Formula & Symmetry & Case & Theory & Remark & Result \\
\hline
Cu₂GeS₃ (010)/InNbO₄ (110) interface & - & - & ML-r²SCAN+rVV10 & this method failed a lab check & ideal work of separation 1.11 J/m2 \\
AgInSeS & Cc & Sr on Ag's site & ML-HSE06 hybrid DFT & further charges may be stable & (0/+1) thermodynamic transition level above the valence band edge 1.20 eV \\